Surrogate-model predictions

estimated HSE06 predicts that Ba in place of one Zr atom paired with substitutional Fe on the Zr sublattice in monoclinic ZrO2 has a binding energy of the neutral pair of 1.13 eV. ML-HSE06 predicts that substitutional Mo on the Ga sublattice next to a Ti atom occupying a Ga site in β-Ga2O3 has a neutral-state association energy of 0.05 eV. ML-estimated HSE06 gives a nearest-neighbor pair of Si at a P site and a Ca atom occupying an In site in zinc-blende InP an association energy for Ca_In(-1) + Si_P(-1) + h⁺ → Ca_In–Si_P(-1) of -0.05 eV. estimated HSE06 gives a single Li atom replacing Ga and Y on the Ga sublattice side by side in wurtzite GaN [P63mc] a charge-conserving binding energy for Li_Ga(-2) + Y_Ga(0) → Li_Ga–Y_Ga(-2) of 0.16 eV. ML-predicted HSE06 predicts that magnesium replacing an aluminum atom beside bromine on the oxygen site in α-Al2O3 has a binding energy in the neutral charge state of 7.9 eV. surrogate HSE06 predicts that a complex of Re substituting for Mg and Te substituting for O at nearest-neighbour separation in rock-salt MgO has a binding energy (positive if they attract) (Re_Mg(+2) + Te_O(0) → Re_Mg–Te_O(+2)) of 0.67 eV. surrogate HSE06 gives the 1NN complex of the Ni-on-Hf substitution with the Be interstitial in polar orthorhombic HfO2 an energy lowering upon pairing, Ni_Hf(-3) + Be_i(0) → Ni_Hf–Be_i(-3) of 0.89 eV. estimated HSE06 gives the first-neighbour pair formed by substitutional F on the As site and the N interstitial in zinc-blende GaAs [F-43m] a pair binding energy at total charge 0 of 1.96 eV. ML-predicted HSE06 predicts that a complex of a Be_Si substitution and substitutional Na on the Hf sublattice in HfSiO4 [I41/amd] has a binding energy of the 0 complex of 1.35 eV. estimated HSE06 gives Se substituting for As beside an O_As substitution in In0.5Ga0.5As, with In and Ga in alternate (001) planes (the real alloy is mostly random) a complex binding energy, O_As(+1) + Se_As(+1) → O_As–Se_As(+2) of -0.17 eV. ML-estimated HSE06 predicts that Be at an In site next to a Ca_In substitution in c-In2O3 has a binding energy associated with Be_In(0) + Ca_In(-1) → Be_In–Ca_In(-1) of 0.44 eV. ML-HSE06 gives a complex of Cr at an interstitial site and a single As atom replacing Si at nearest-neighbour separation in diamond cubic Si [Fd-3m] a charge-conserving binding energy for As_Si(+1) + Cr_i(0) + e⁻ → As_Si–Cr_i(0) of 0.16 eV. ML-HSE06 gives Ag on Ge's site next to Li on Ge's site in rutile GeO2 a binding energy with pair and constituents neutral of 1.84 eV. ML-estimated HSE06 gives a nearest-neighbor pair of a vacancy on the C site and Cd at a C site in 4H-SiC a defect-pair binding energy for Cd_C(0) + v_C(+2) → Cd_C–v_C(+2) of 2.63 eV. surrogate HSE06 predicts that a vacancy of N next to a vacancy of N in wurtzite AlN [P63mc] has a defect-pair binding energy for v_N(+2) + v_N(+2) → v_N–v_N(+4) of -1.09 eV. ML-estimated HSE06 predicts that one Fe atom in place of a host Sn atom as a nearest neighbour of the N interstitial in rutile SnO2 [P42/mnm] has a neutral complex dissociation energy of 0.61 eV. ML-estimated HSE06 predicts that the nearest-neighbour pair of one C atom in place of a host O atom and the Sc_Si substitutional defect in α-quartz SiO2 [P3221] has a reaction energy gain for C_O(+2) + Sc_Si(+1) → C_O–Sc_Si(+3) of 5.68 eV. ML-estimated HSE06 predicts that P substituting for Ge and interstitial C on neighbouring sites in diamond-cubic Ge [Fd-3m] has a pair binding energy at total charge +1 of 0.57 eV. ML-estimated HSE06 gives the Al_Ti-Si_O pair in anatase TiO2 [I41/amd] a binding energy of the pair in charge state +5 of 1.66 eV.